Neural-network predictions for materials that may not exist (not first-principles results):

Formula & Symmetry & Case & Functional & Remark & Result \\
\hline
Sc₂O₃(110) [Ia3̄] with a TiN(100) [Fm3̄m] overlayer & - & - & ML-r²SCAN+rVV10 with HSE06 band edges & this method failed a lab check & barrier height Φ_Bn 1.40 eV \\
SrAl12Ge5O24 & Pm & (010) surface & ML-r²SCAN & - & surface formation energy 1.17 J/m² \\
Al(111) in contact with wolframite-type MgWO₄(010) & - & - & ML-r²SCAN+rVV10 with HSE06 band edges & - & barrier height Φ_Bn 0.39 eV \\
Ti(SO3)2 & P21/c & at 300 K & ML-r²SCAN & - & monoisotopic lattice thermal conductivity 1.58 W m-1 K-1 \\
Ca₅VP₄(010) surface & C2/m, monoclinic & - & ML-r²SCAN & - & surface formation energy 0.70 J/m² \\
Sn(100) in contact with C-terminated antiperovskite-type Ti₃AlC(111) & - & - & ML-r²SCAN+rVV10 & this method failed a lab check & W_sep 2.23 J/m² \\
amorphous Ge-Si-W-O (cation ratio Ge:Si:W = 49:33:18) & - & - & ML-r²SCAN & a learned potential made the glass & static relative permittivity ε_r 5.50 \\
RbTaO₃ & C2/m, monoclinic & F replacing O, under the most favorable growth conditions for the defect & ML-r²SCAN with HSE06 band edges & further charges may be stable & defect formation energy E^f for a mid-gap Fermi level -0.98 eV \\
Fr4SrCdSe4 & I222 & (211) surface & ML-r²SCAN+rVV10 & - & surface formation energy 0.32 J/m² \\
CuMgF₅ & C2/c, monoclinic & Cu_Mg–Mg_Cu double antisite, charge: 0 & ML-r²SCAN & - & swap energy ΔE_swap for two nearby atoms 0.85 eV \\
Ba₂Y₁₃Zn₁₅IrPt₂ & P4/mmm, tetragonal & - & ML-r²SCAN & - & K_0 63 GPa \\
Ba₉Sb₂Te₆ & P3̄1m, trigonal & - & ML-r²SCAN+rVV10 & - & elastic shear modulus 14.7 GPa \\
amorphous Hf52Ni17Y17Si14 oxide & - & - & ML-r²SCAN with HSE06's shift & a learned potential made the glass; this method failed a lab check & estimated Tauc band gap 5.06 eV \\
Nd6Bi2Te7S3O5 & P-1 & temperature: 300 & ML-r²SCAN & - & mean κ_lat at room temperature with no phonon–isotope scattering (r2SCAN phonon BTE) 1.40 W m-1 K-1 \\
ZrBe9Hg3NO16 & P1 & Be and Hg on each other's sites, charge: 0 & ML-r²SCAN & - & swap energy ΔE_swap for two nearby atoms 1.28 eV \\
LiHgScWN4 & Pc & - & ML-r²SCAN & - & static dielectric constant ε_0 15.7 \\
GaAgAl & Pnma & (112) surface & ML-r²SCAN & - & electron work function 4.28 eV \\
Hf₂SnO₅ & P3̄, trigonal & - & ML-r²SCAN+rVV10 & - & estimated band gap 2.15 eV \\
Y₂GeNbN₅ & Cmc2₁, orthorhombic & - & ML-r²SCAN & - & K_0 178 GPa \\
YNiB₃(0001) surface & R3̄m, rhombohedral & - & an ML model of the study of adsorption in HSE06 (starting from r²SCAN's structures) & - & adsorption energy E_ads of OH calculated with the HSE06 hybrid functional 0.31 eV \\
amorphous La-Nb-W-O (cation ratio La:Nb:W = 52:33:15) & - & - & ML-r²SCAN+rVV10 & a learned potential made the glass & elastic modulus (E) 68 GPa \\
1L-MoSSe (Se side down)/CoSi₂(111) & - & - & ML-r²SCAN+rVV10 & - & work of adhesion W_adh for rigid separation 0.39 J/m² \\
Bi2Se2O & I41md & - & ML-r²SCAN & - & elastic shear modulus 19.5 GPa \\
La6SeO12 & R-3 & - & ML-HSE & - & high-frequency dielectric constant 3.98 \\